Calculated results with some random noise added

1. diamond cubic Si, substitutional carbon on the silicon sublattice next to an extra, interstitial chlorine atom: approximate HSE06 binding energy (positive if they attract) (Fermi level at the valence band's top) 0.37 eV
2. α-Al2O3, substitutional Ge on the Al site with the C-on-Al substitution as its nearest neighbour: approximate HSE06 binding energy (positive if they attract) (C_Al(+1) + Ge_Al(+1) → C_Al–Ge_Al(+2)) 0.42 eV
3. rock-salt MgO, nearest-neighbour pair of interstitial H and an interstitial H atom: approximate HSE06 binding energy (positive if they attract) (Fermi level at the conduction band's bottom) -0.42 eV
4. rhombohedral LiTaO<sub>3</sub>, interstitial vanadium diffusion, q = +5: approximate r²SCAN (remark: The lowest form's or the saddle's largest moves, in the smaller cell and then in HSE06, add up to over 0.8 Å, so HSE06's value is less sure) migration barrier for 3D diffusion 3.26 eV
5. Hf0.5Zr0.5O2 in hafnia's polar orthorhombic form, with Hf and Zr in alternate (001) planes, Ga on Hf's site next to Y on Hf's site: approximate HSE06 (remark: some electrons of Ga_Hf–Y_Hf(-4) may be the host's own; the host may rearrange around Ga_Hf–Y_Hf(-4); some electrons of Ga_Hf(-3) may be the host's own; the host may rearrange around Ga_Hf(-3)) complex binding energy, Ga_Hf(-3) + Y_Hf(-1) → Ga_Hf–Y_Hf(-4) -0.5 eV
6. 2H-MoS2 (P63/mmc), C on S's site next to a vacancy of Mo: approximate HSE06 (remark: C_S–v_Mo(-2) can rearrange into a lower defect; C_S–v_Mo can rearrange into a lower defect) transition level above valence band (-1/-2) 1.17 eV
7. bulk hexagonal BN, W on interstitial sites, q = +2, unpaired electrons: 2: approximate r2SCAN energy barrier for diffusion (excluding formation) (within the (0 0 1) plane) 1.42 eV
8. HfO2 (Pca21), C on O's site next to C on O's site: approximate HSE06 (remark: a level of C_O–C_O may be missing) stabilization energy of the pair in C_O(-1) + C_O(0) → C_O–C_O(-1) 3.43 eV
9. zinc-blende ZnS (F-43m), V_S defect and a vacant S site on neighbouring sites: approximate HSE06 thermodynamic charge transition level (+4/+2) from the valence band 0.21 eV
10. C (Fd-3m), first-neighbour pair formed by a vacant C site and a single C vacancy: approximate HSE06 binding energy (positive if they attract) (Fermi level at the valence band's top) 2.9 eV
11. α-Ge, Bi occupying one Ge site next to the Ge monovacancy: approximate HSE06 binding energy when E_F lies at the conduction band's bottom 1.8 eV
12. Ir (Fm-3m), Mo substituting Ir and migrating via a Ir vacancy, fcc: approximate r2SCAN migration barrier (in all three dimensions) 2.86 eV
13. rutile (TiO2), extra H atom between lattice sites as a nearest neighbour of the V_O defect: approximate HSE06 (remark: sensitive to the host's soft mode; the atom fills the vacancy) pair binding energy (v_O(0) + H_i(0) → v_O–H_i(0)) 1.06 eV
14. wurtzite GaN, Si-on-Ga substitution next to the Ga monovacancy: approximate HSE06 binding energy (attraction positive) for Si_Ga(+1) + v_Ga(0) → Si_Ga–v_Ga(+1) 0.34 eV
15. La2O3 (P-3m1), Y migration by the vacancy mechanism, hexagonal, on La's site, paired with a vacancy of La, charge -3: approximate HSE06 kinetic barrier to long-range diffusion (within the (0 0 1) plane) 1.82 eV
16. beta-Si3N4 (P63/m), single Si vacancy directly beside O substituting for N: approximate HSE06 (remark: the host may rearrange around O_N–v_Si(+1); the host may rearrange around O_N–v_Si(0); O_N–v_Si can rearrange into a lower defect) (+1/0) level measured from the valence band maximum 0.33 eV
17. AlN (P63mc), vacancy-mediated Zn diffusion, wurtzite, on Al's site, paired with a vacancy of Al, charge -4: approximate HSE06 (remark: The guest and the vacancy have formal charges of one sign, so they may repel, and be kept together only by the definition) migration barrier (within the (0 0 1) plane) 2.35 eV
18. rhombohedral LaAlO3, N substituting for O: approximate HSE06 transition level for +3/0 relative to the VBM 1.02 eV
19. monoclinic ZrO2 (P21/c), complex of niobium on the zirconium site and substitutional strontium on the zirconium sublattice: approximate HSE06 (remark: the host may rearrange around Nb_Zr–Sr_Zr(+1); the host may rearrange around Sr_Zr(0)) pair binding energy at total charge +1 0.45 eV
20. SiO2 (P3221), Cu migration by the interstitial mechanism, α-quartz, charge +1: approximate r2SCAN hopping barrier for long-range diffusion (along [0 0 1]) 0.05 eV
21. zinc-blende ZnSe, nearest-neighbor pair of aluminum in place of one zinc atom and aluminum replacing a zinc atom: approximate HSE06 binding energy (positive if they attract) (Al_Zn(+1) + Al_Zn(+1) → Al_Zn–Al_Zn(+2)) -0.53 eV
22. zinc-blende GaAs, single N atom replacing As and a single C atom replacing As on neighbouring sites: approximate HSE06 binding energy (positive if they attract) (Fermi level at the conduction band's bottom) -0.06 eV
23. fcc Au, Cu_Au with a neighbouring V_Au: approximate r2SCAN energy barrier for diffusion (excluding formation) (in all three dimensions) 0.25 eV
24. fluorite CaF2, one O atom in place of a host F atom in the first coordination shell of an empty Ca lattice site: approximate HSE06 (remark: O_F–v_Ca(+1) can rearrange into a lower defect; the host may rearrange around O_F–v_Ca(+1); the host may rearrange around O_F–v_Ca(-1); O_F–v_Ca can rearrange into a lower defect) transition level above valence band (+1/-1) 2.42 eV
25. SiGe, ordered as zinc blende (the real alloy is random), As on Si's site next to Sb on Si's site: approximate HSE06 binding energy of the neutral pair -0.23 eV
26. SiC (F-43m), Ge migration by the vacancy mechanism, 3C, on Si's site, paired with a vacancy of Si, charge -1, unpaired electrons: 3: approximate HSE06 (remark: If the spin changes on the way, to 1 unpaired electrons, the barrier in r2SCAN could be as low as 3.52 eV; If the spin changes on the way, to 1 unpaired electrons, the barrier in HSE06 could be as low as 3.47 eV) migration barrier (in all three dimensions) 3.54 eV
27. zinc-blende InP (F-43m), O_P-Zn_In complex: approximate HSE06 binding energy evaluated at the conduction band's bottom 0.4 eV
28. cubic Y2O3 (Ia-3), substitutional Ca on the Y sublattice next to Zr on the Y site: approximate HSE06 -1/-2 ionization level above the VBM 6.06 eV
29. zircon, ZrSiO4, H interstitial with charge -1: approximate r2SCAN migration barrier (in all three dimensions) 0.59 eV
30. wurtzite ZnO, substitutional F on the O sublattice paired with Ga in place of one Zn atom: approximate HSE06 binding energy (positive if they attract) (between neutral defects) -1.68 eV
31. bulk 2H-WSe2, nearest-neighbour pair of Cl substituting for Se and one O atom in place of a host Se atom: approximate HSE06 binding energy of the 0 complex 0.6 eV
32. cubic Sc2O3 (Ia-3), V_Sc defect as a nearest neighbour of Zr on the Sc sublattice: approximate HSE06 (remark: the host may rearrange around Zr_Sc–v_Sc(+1)) transition level above valence band (+1/-2) 1.87 eV